Estimates, from a fitted model

For each compound: ML-estimated Youngs modulus [GPa]; ML-estimated Debye temperature θ_D [kelvins]; ML-estimated bulk modulus [GPa]
Mn<sub>3</sub>RuGe 189 390 127
ErB2N2 276 560 167
Zr<sub>0.64</sub>Y<sub>0.36</sub>O<sub>1.926</sub> 226 560 162
Gd<sub>6</sub>RuS<sub>11</sub> 93 280 83
rhombohedral BaGe<sub>3</sub>Te<sub>4</sub> (No. 160) 41.8 180 32.1
Ti<sub>0.78</sub>W<sub>0.22</sub>C 504 800 275
SmAl1.05Ge0.9504Sn0.0096 132 400 85
RbNdTa<sub>4</sub>O<sub>12</sub> 183 390 142
Ti<sub>8</sub>Nb<sub>3</sub>C<sub>7</sub>Cl<sub>6</sub> 128 440 80
Ti<sub>3</sub>Zr<sub>2</sub>O<sub>3</sub>N<sub>2</sub> 296 580 215
ScTaTiNbPtN<sub>5</sub> 309 470 265
LaAs<sub>5</sub>PO<sub>11</sub> 51 290 38.5
Rh<sub>3</sub>Ga 213 330 224
Ti<sub>0.91</sub>Hf<sub>0.09</sub>N 454 770 298
Ti0.16Zr0.84B2 519 950 236
hexagonal Mo<sub>0.0198</sub>Ta<sub>0.3102</sub>Fe<sub>0.335</sub>Al<sub>0.335</sub> (No. 194) 250 410 200
Cu2Ga0.11Ge0.89Se3 56 240 48.0
Al<sub>3</sub>N<sub>2</sub> 248 790 163
monoclinic B<sub>2</sub>Ge<sub>2</sub>O<sub>7</sub> (No. 12) 154 580 94
RbBaPO<sub>4</sub> 63 310 53
AlAu<sub>3</sub>C<sub>2</sub> 93 200 119
Sc0.946Fe3.884Cu0.05Al8 197 550 125
Ta<sub>0.07</sub>Fe<sub>0.93</sub> 216 430 164
Ta<sub>2</sub>CS 248 360 215